Machine-learning estimates, not calculations

According to surrogate r2SCAN+rVV10, Li(110) (Im3̄m)/TaC(100) (Fm3̄m) has a separation work of 1.76 J/m².

According to surrogate r2SCAN+rVV10, PrHg(111) (Pm3̄m)/MnIr(101) (P4/mmm) has a separation work of 2.84 J/m².

According to surrogate r2SCAN+rVV10, NaH(100) (Fm3̄m)/SrTiO₃(100) (Pm3̄m) has a separation work of 1.01 J/m².

At the surrogate r2SCAN+rVV10 level, InGaAs₂(100) (P4̄m2) [zincblende (110)]/Na₂PtO₂(011) (Immm) shows a separation work of 0.5 J/m².

According to surrogate r2SCAN+rVV10, Ho(101̄0) (P6₃/mmc)/SrZrO₃(010) (Pnma) (remark: this method failed a lab check: work of separation) has a separation work of 2.01 J/m².

According to surrogate r2SCAN+rVV10, a film of Pd(111) on PbO(001) (litharge type) (remark: this method failed a lab check: a work of adhesion's change between two substrates) has an ideal work of separation (W_sep) of 1.32 J/m².

At the surrogate r2SCAN+rVV10 level, HfGe₂(001) (Cmcm)/Zr₂N₂S(0001) (P6₃/mmc) (remark: this method failed a lab check: work of separation) shows a separation work of 1.57 J/m².

According to surrogate r2SCAN+rVV10, Ti₃AlC(111) (Pm3̄m)/BaMoO₃(111) (Pm3̄m) has a separation work of 3.86 J/m².

According to surrogate r2SCAN+rVV10, TaMoN(001) (P4/nmm)/SnO₂(100) (P4₂/mnm) (remark: this method failed a lab check: work of separation) has a separation work of 2.17 J/m².

At the surrogate r2SCAN+rVV10 level, I4/mmm CaO2(001) on I-42m Zr3GeO8(001) shows a separation work of 0.57 J/m².

According to surrogate r2SCAN+rVV10, FeSi(110) (P2₁3)/Th₃P₄(110) (I4̄3d) has a separation work of 2.83 J/m².

At the surrogate r2SCAN+rVV10 level, Re(101̄0) (P6₃/mmc)/Pd₂Si(101̄0) (P6̄2m) shows a separation work of 4.24 J/m².

At the surrogate r2SCAN+rVV10 level, a film of Tl(0001) on Ta₂O₅(110) (B-type pentoxide type) (remark: this method failed a lab check: a work of adhesion's change between two substrates) shows an ideal work of separation (W_sep) of 0.67 J/m².

According to surrogate r2SCAN+rVV10, Li₂CN₂(100) (I4/mmm)/ZrO₂(001) (P4₂/nmc) has a separation work of 1.05 J/m².

At the surrogate r2SCAN+rVV10 level, HfH₂(112) (I4/mmm)/ZnCN₂(110) (I4̄2d) (remark: this method failed a lab check: work of separation) shows a separation work of 1.29 J/m².

At the surrogate r2SCAN+rVV10 level, a film of Al(111) on Mo-ended Mo₂B(001) (CuAl2 type) (remark: this method has passed no lab check, and failed one on pairs that react) shows an ideal work of separation (W_sep) of 4.16 J/m².

According to surrogate r2SCAN+rVV10, AgCl(100) (Fm3̄m)/OsAs₂(101) (Pnnm) has a separation work of 1 J/m².

At the surrogate r2SCAN+rVV10 level, LuNbO₄(221̄) (C2/c)/KPrS₂(0001) (R3̄m) shows a separation work of 0.4 J/m².

According to surrogate r2SCAN+rVV10, TaN(101̄0) (P6̄2m)/MgPd(111) (Pm3̄m) has a separation work of 3.32 J/m².

According to surrogate r2SCAN+rVV10, C2/m TaTe2(20-1) on P4/mmm CoPt(100) has a separation work of 1.69 J/m².

According to surrogate r2SCAN+rVV10, P6/mmm AlB2(10-12) on P41212 Ti5Si4(001) has a separation work of 3.3 J/m².

At the surrogate r2SCAN+rVV10 level, Yb(111) (Fm3̄m)/NbN(101̄1) (P6̄m2) shows a separation work of 2.24 J/m².

At the surrogate r2SCAN+rVV10 level, PbS(100) (Fm3̄m)/SrCl₂(110) (Fm3̄m) shows a separation work of 0.37 J/m².

According to surrogate r2SCAN+rVV10, Al(100) (Fm3̄m)/ScNiBi(110) (F4̄3m) (remark: this method failed a lab check: work of separation) has a separation work of 1.88 J/m².

According to surrogate r2SCAN+rVV10, Pm-3m SrHg(100) on R-3m RbTbSe2(10-11) (remark: this method failed a lab check: work of separation) has a separation work of 0.81 J/m².

At the surrogate r2SCAN+rVV10 level, Fd-3m LuRh2(110) on Pnma Ni2Si(100) shows a separation work of 4.24 J/m².

At the surrogate r2SCAN+rVV10 level, Imm2 Cu2SnTe3(010) on R-3c LaAlO3(11-20) (remark: this method failed a lab check: work of separation) shows a separation work of 0.62 J/m².

At the surrogate r2SCAN+rVV10 level, Li(100) (Im3̄m)/CaZn₂P₂(0001) (P3̄m1) (remark: this method failed a lab check: work of separation) shows a separation work of 1.42 J/m².

At the surrogate r2SCAN+rVV10 level, TiAl₃(001) (I4/mmm)/La₂Si₂O₇(011) (P2₁/c) (remark: this method failed a lab check: work of separation) shows a separation work of 1.3 J/m².

According to surrogate r2SCAN+rVV10, IrO₂(101) (P4₂/mnm)/GeO₂(110) (P4₂/mnm) (remark: this method failed a lab check: work of separation) has a separation work of 1.16 J/m².

According to surrogate r2SCAN+rVV10, Pt₃Si(101̄) (C2/m)/BiAlO₃(112̄0) (R3c) (remark: this method failed a lab check: work of separation) has a separation work of 2.23 J/m².

At the surrogate r2SCAN+rVV10 level, Cd(101̄0) (P6₃/mmc)/MgB₂(101̄1) (P6/mmm) shows a separation work of 1.37 J/m².